compound; theory; remark; result
amorphous Ge28S42Se30; ML-r2SCAN+D3; a learned potential made the glass; predicted gap without tail states 2.05 eV
amorphous Si64Al36 oxynitride with 39% N; ML-DFT-HSE06; a learned potential made the glass; predicted gap with tail states 4.50 eV
amorphous Sb oxynitride with 17% N; ML-DFT-HSE06; a learned potential made the glass; predicted gap with tail states 2.83 eV
96.9SiO2–1.5La2O3–1.5Ta2O5 glass (mol%); ML-DFT-r2SCAN; a learned potential made the glass; predicted gap with tail states 4.88 eV
amorphous Ge26Se57Si17; ML-DFT-HSE06; a learned potential made the glass; predicted gap without tail states 2.28 eV
amorphous La0.62Si0.33Mg0.05OxNy (N/(N+O) = 0.1); ML-DFT-r2SCAN; a learned potential made the glass; predicted gap with tail states 3.59 eV
amorphous Ge15S7Si26Te52; ML-r2SCAN+D3; a learned potential made the glass; predicted gap without tail states 1.30 eV
amorphous S10Si90; ML-r2SCAN+D3; a learned potential made the glass; predicted gap without tail states 1.70 eV
amorphous Si0.41La0.38Sr0.14Y0.07OxNy (N/(N+O) = 0.15); ML-DFT-HSE06; a learned potential made the glass; predicted gap with tail states 4.40 eV
amorphous As17Ga16S35Se32; ML-DFT-HSE06; a learned potential made the glass; predicted gap without tail states 2.13 eV
amorphous Si0.45Al0.28Sc0.22La0.05OxNy (N/(N+O) = 0.11); ML-DFT-HSE06; a learned potential made the glass; predicted gap with tail states 4.74 eV
amorphous Si12Ga15Te56Se17; ML-DFT-HSE06; a learned potential made the glass; predicted gap without tail states 1.55 eV
amorphous Al0.49Si0.4Ti0.11O1.755; ML-DFT-HSE06; a learned potential made the glass; predicted gap with tail states 4.50 eV
amorphous Al46La32Si22 oxide; ML-DFT-r2SCAN; a learned potential made the glass; predicted gap with tail states 4.31 eV
amorphous Si0.63Ta0.37OxNy (N/(N+O) = 0.21); ML-DFT-r2SCAN; a learned potential made the glass; predicted gap with tail states 2.64 eV
amorphous As64Al36 oxide; ML-DFT-HSE06; a learned potential made the glass; predicted gap with tail states 4.70 eV
amorphous As28S11Si8Te53; ML-r2SCAN+D3; a learned potential made the glass; predicted gap without tail states 1.17 eV
amorphous Si0.54Al0.36Ti0.1OxNy (N/(N+O) = 0.21); ML-DFT-HSE06; a learned potential made the glass; predicted gap with tail states 3.44 eV
amorphous Ge0.53Ti0.47O2; ML-DFT-HSE06; a learned potential made the glass; predicted gap with tail states 4.39 eV
amorphous Ga90Ti10 oxide; ML-DFT-r2SCAN; a learned potential made the glass; predicted gap with tail states 3.17 eV
amorphous Ti0.54Si0.46OxNy (N/(N+O) = 0.05); ML-DFT-r2SCAN; a learned potential made the glass; predicted gap with tail states 2.64 eV
91.9SiO2–4.3La2O3–3.8Al2O3 glass (mol%); ML-DFT-HSE06; a learned potential made the glass; predicted gap with tail states 5.93 eV
amorphous Si0.56Y0.24Ti0.11La0.09O1.835; ML-DFT-HSE06; a learned potential made the glass; predicted gap with tail states 4.85 eV
amorphous Si0.52Sc0.26Ta0.22O1.98; ML-DFT-r2SCAN; a learned potential made the glass; predicted gap with tail states 4.03 eV
amorphous Si0.69Al0.31OxNy (N/(N+O) = 0.27); ML-DFT-r2SCAN; a learned potential made the glass; predicted gap with tail states 3.80 eV
amorphous Si60Cd40 oxide; ML-DFT-r2SCAN; a learned potential made the glass; predicted gap with tail states 3.34 eV
amorphous Se51La49 oxide; ML-DFT-r2SCAN; a learned potential made the glass; predicted gap with tail states 3.44 eV
amorphous S76Si24; ML-DFT-HSE06; a learned potential made the glass; predicted gap without tail states 3.73 eV
amorphous Ga15Se73Si12; ML-r2SCAN+D3; a learned potential made the glass; predicted gap without tail states 1.57 eV
amorphous As14Si12Te48Se26; ML-r2SCAN+D3; a learned potential made the glass; predicted gap without tail states 1.25 eV
amorphous Ge39Si49Te12; ML-r2SCAN+D3; a learned potential made the glass; predicted gap without tail states 1.41 eV
amorphous La45Al37Si18 oxide; ML-DFT-HSE06; a learned potential made the glass; predicted gap with tail states 5.39 eV